Output of a DFT surrogate for possibly hypothetical materials:

* MgSc2SiN4 (P21/m): ML-r²SCAN formation enthalpy -1.64 eV atom⁻¹
* Cu2HgSiTe4 (Pmn21): ML-r²SCAN average LTC at room temperature excluding isotope scattering, from r2SCAN Boltzmann transport calculations 2.01 W/m-K
* Tl in Ag at 600 K: ML-r²SCAN segregation free energy at grain boundaries (ΔF_seg) -0.24 eV
* Nb2RuIr (P4/mmm), (111) surface: an ML model of the study of adsorption in HSE06 (starting from r²SCAN's structures) O adsorption energy (HSE06) -1.97 eV
* Ge(100)/BeSe(100) stack: ML-r²SCAN+rVV10 with HSE06 band edges valence-band edge of the film above that of the substrate 1.76 eV
* HgGa4Te3 (P2/c): ML-r²SCAN room-temperature resistivity 89 uOhm cm
* Y2GeSe (I41/amd), (101) surface: ML-r²SCAN work function Φ 3.29 eV
* Zr4RbB6 (P-6m2): ML-r²SCAN shear modulus G 92 GPa
* β-AlIn0.25Ga0.75O3/β-Al1.25In0.25Ga0.5O3 on β-Al0.5In0.25Ga1.25O3(−201): an ML model of a dielectric-dependent hybrid with spin–orbit coupling (remark: this method failed a lab check) conduction-band edge of the second layer above that of the first layer 0.13 eV
* NbMoCo2Si2(110) (Pmn21): ML-r²SCAN work function Φ 4.37 eV
* DyAsO4(100) (I41/amd): ML-r²SCAN (remark: 4f levels left out) ionization potential (IP) 7.81 eV
* Li4Sc3Zr7Ir8Ga3Sn6Sb4 (Pm): ML-r²SCAN shear modulus G 66 GPa